README: all listed values are machine-learned estimates of what the stated method would give and should not be cited as calculations or measurements. Some random noise has been added.

The binding energy (positive if they attract) (between neutral defects) that ML-estimated DFT-HSE06 assigns to a hafnium–barium defect pair (Hf_{Ge}–Ba_{Si}) in zinc-blende SiGe (chemically ordered alloy) is 2.48 eV.
Based on ML-estimated DFT-HSE06, the binding energy (positive if they attract) (between neutral defects) for Co on Si's site next to Li on Si's site in zinc-blende SiGe (F-43m, an ordered alloy) is estimated at 0.8 eV.
The binding energy (positive if they attract) (between neutral defects) for the B$_{Si}$–N$_{i}$ complex in zinc-blende SiGe (an ordered alloy), according to ML-estimated DFT-HSE06, is 1.1 eV.
For the binding energy Eb for neutral defects (isolated defects minus complex) for an interstitial Mn atom paired with a substitutional Au impurity at the Ge site in zinc-blende Si₀.₅Ge₀.₅ (ordered alloy), the ML-estimated DFT-HSE06 value is 1.66 eV.
Note on Fe on Ge's site next to Nb on Si's site in zinc-blende SiGe (F-43m, an ordered alloy): pair binding energy (positive if bound) for neutral defects with ML-estimated DFT-HSE06 is 2.43 eV.
The ML-estimated DFT-HSE06 pairing energy for neutral defects (energy cost of separating the pair) for the (F_Ge + N_Ge) complex in diamond-cubic Ge (Fd-3m) is 1.93 eV.
In ML-estimated DFT-HSE06, the stepwise interstitial binding energy associated with the In2V complex in Si after capturing interstitial silver (remark: all defects neutral) is 2.96 eV.
The ML-estimated DFT-HSE06 prediction for the incremental binding energy (separate cluster and interstitial minus the combined complex, all neutral) of one sodium atom in an interstitial position bound to the P3V cluster in diamond cubic Si (Fd-3m) is 3.3 eV.
For the SnBV complex in Ge, the ML-estimated DFT-HSE06 total binding energy (neutral cluster relative to all its separate neutral parts, positive if bound) is 0.9 eV.
Using ML-estimated DFT-HSE06, we find that the total binding energy (fully separated minus clustered, neutral charge states throughout) for a complex of one vacancy and three C and one Bi on adjoining lattice sites in diamond cubic Si (Fd-3m) is about 3.9 eV.
For a defect pair of a Bi-on-Si substitution and a Ga-on-Si substitution in zinc-blende SiGe (F-43m, an ordered alloy), the association energy (isolated defects minus complex) for neutral defects expected from ML-estimated DFT-HSE06 is 1.23 eV.
What does ML-estimated DFT-HSE06 give for the binding energy (positive if they attract) (between neutral defects) of a complex of a rhenium substitutional on silicon and a zinc substitutional on silicon in zinc-blende Si$_{0.5}$Ge$_{0.5}$ (chemically ordered alloy)? 1.0 eV.
